Estimates from a network trained on simulations for real and hypothetical materials (not first-principles results)

When Sr2PtPd3Ge4 (P-31c) is calculated with ML-DFT-r2SCAN, the DOS at EF is 0.434 per eV per atom.
We ran ML-r2SCAN+rVV10 on Ni5Rh6 (P-1) and found that its DOS at EF is 1.08 per eV per atom.
We ran ML-DFT-r2SCAN on ScTi3Zr4 (Cmmm) and found that its DOS at EF is 1.16 per eV per atom.
When Ba3YLu2Bi6 (Amm2) is calculated with ML-r2SCAN+rVV10, the DOS at EF is 0.323 per eV per atom.
We ran ML-DFT-r2SCAN on NbZnRh5W3 (P312) and found that its DOS at EF is 0.585 per eV per atom.
When Zr5Sb (Cmmm) is calculated with ML-r2SCAN+rVV10, the DOS at EF is 1.02 per eV per atom.
We ran ML-DFT-r2SCAN on Hf9Ti6Mn9Co2Ni3 (Immm) and found that its DOS at EF is 0.577 per eV per atom.
When Sc6CoZr3 (P2_1/m) is calculated with ML-DFT-r2SCAN, the DOS at EF is 1.02 per eV per atom.
When TiPt4In3 (Pmma) is calculated with ML-DFT-r2SCAN, the DOS at EF is 0.365 per eV per atom.
We ran ML-DFT-r2SCAN on Sr2MnFe3 (P6_3/mmc) and found that its DOS at EF is 0.77 per eV per atom.
We ran ML-DFT-r2SCAN on ZrNi8In3 (P3m1) and found that its DOS at EF is 0.77 per eV per atom.
We ran ML-DFT-r2SCAN on Ba2Pt6InSb (R-3m) and found that its DOS at EF is 0.352 per eV per atom.
When TiPN2 (R-3m) is calculated with ML-DFT-r2SCAN, the DOS at EF is 0.334 per eV per atom.
When Mg2Pt2CuAgGe2 (P-4m2) is calculated with ML-DFT-r2SCAN, the DOS at EF is 0.279 per eV per atom.
When La2Cr3GaGe4 (Cmmm) is calculated with ML-DFT-r2SCAN, the DOS at EF is 0.368 per eV per atom.
We ran ML-DFT-r2SCAN on Au5CuY4 (P4/mmm) and found that its DOS at EF is 0.493 per eV per atom.